To the reader: each result here is what a machine-learned model estimates the named functional would give, not a calculation or measurement. Some random noise has been added.

With the ML-estimated HSE06 functional, the neutral binding energy (referenced to the two isolated neutral defects, positive if pairing is favoured) for a pair of adjacent defects in germanium comprising the vanadium interstitial and substitutional As on the Ge site works out to 0.6 eV.
With ML-estimated HSE06, the neutral-pair binding energy (positive when the pair is more stable than its separate neutral parts) for a single H interstitial in the first coordination shell of vanadium occupying one Ge site in SiGe, ordered as zinc blende (the real alloy is random) is 1.8 eV.
Using ML-estimated HSE06, we find that the defect-pair binding energy (all species neutral, positive for attraction) for the 1NN complex of an interstitial Zr atom with Au substituting for Si in silicon is 2.0 eV.
For the S3InV cluster in germanium, ML-estimated HSE06 gives the full dissociation energy (cost of separating the cluster into a vacancy and individual dopants, all neutral) as about 6.77 eV.
The predicted interstitial binding energy (relative to the existing neutral cluster and a distant neutral interstitial, positive if bound) for one Fe atom in an interstitial position trapped by a vacancy whose nearest neighbours include three Sb in germanium, using ML-estimated HSE06, is 2.7 eV.
Method: ML-estimated HSE06; property: neutral-pair binding energy; structure: the 1NN complex of the Hf-on-Si substitution with the Au_i defect in Si (Fd-3m); value: 2.38 eV.
With the ML-estimated HSE06 functional, the pair binding energy (neutral charge states, negative if unbound) for one Mg atom in place of a host Ge atom immediately neighbouring Ba at a site normally held by Ge in SiGe (F-43m) works out to 2.4 eV.
Next is an interstitial Ag atom trapped by a dopant-vacancy complex of composition TeV in Ge (remark: all defects neutral), where ML-estimated HSE06 puts the stepwise interstitial binding energy at 3.3 eV.
Based on ML-estimated HSE06, the pairwise binding energy for the Sr_Si substitutional defect next to Ti on the Si sublattice in silicon (remark: all defects neutral) is estimated at 2.4 eV.
Property: binding energy (cost of moving the two defects far apart, all species neutral); system: a pair of adjacent defects in SiGe comprising Zn on the Ge sublattice and C substituting for Ge; ML-estimated HSE06 value: 0.4 eV.
